The (111) facet of Mg3SnO (space group Pm-3m, #221) (from the bulk band edges) was studied in ML-r2SCAN, where its IP equals 4.30 eV.